Surrogate-model predictions

1. Os(0001)/Pb-terminated PbTiO₃(100) (tetragonal perovskite structure) interface: ML-r2SCAN+rVV10 (remark: this method failed a lab check: a work of adhesion's change between two substrates) W_sep 1.07 J/m^2
2. cubic DyH₂(110)/cubic CdTe(110) interface: ML-r2SCAN+rVV10 (remark: this method failed a lab check: work of separation) W_sep 1.06 J/m^2
3. tetragonal TiSb₂(110)/orthorhombic InSbS₃(001) interface: ML-r2SCAN+rVV10 (remark: this method failed a lab check: work of separation) W_sep 0.8 J/m^2
4. Al(001)/NiGe(210) (MnP structure) interface: ML-r2SCAN+rVV10 (remark: this method has passed no lab check, and failed one on pairs that react) W_sep 2.26 J/m^2
5. orthorhombic Ba₃P₄(100)/hexagonal LiO(10-12) interface: ML-r2SCAN+rVV10 W_sep 2 J/m^2
6. hexagonal Tm(0001)/cubic ScRh₃(111) interface: ML-r2SCAN+rVV10 W_sep 3.98 J/m^2
7. I-42d AgInS2(101) on P-3m1 Sm2O2S(0001): ML-r2SCAN+rVV10 W_sep 0.63 J/m^2
8. hexagonal Zr₅Ge₃(0001)/hexagonal Nb₂GaC(0001) interface: ML-r2SCAN+rVV10 W_sep 4.12 J/m^2